# Neural-network predictions for known or invented materials (not first-principles results)

ML-r2SCAN+rVV10 run on Cr12Y4Se5S19 (P21, #4) finished: electron mass (along c) = 1.7 m_e
ML-DFT (r2SCAN) run on PdNiRb2F6 (I4/mmm, #139) finished: electron mass (along c) = 2.5 m_e
ML-r2SCAN+rVV10 run on Pb2Cs2BrI5 (Amm2, #38) finished: electron mass (along c) = 0.9 m_e
ML-DFT (r2SCAN) run on YTh3Zn4Cu4S12 (Pnma) finished: electron mass (along c) = 1.7 m_e
ML-r2SCAN+U run on FeIrNiO4 (Imma, #74) finished: electron mass (along c) = 8 m_e
ML-DFT (r2SCAN) run on DyRbO2 (R-3m, #166) finished: electron mass (along c) = 0.7 m_e
ML-r2SCAN+rVV10 run on orthorhombic Ca2Sn finished: electron mass (along c) = 0.6 m_e
ML-DFT (r2SCAN) run on RbCd4P3 (P4/mmm) finished: electron mass (along c) = 0.5 m_e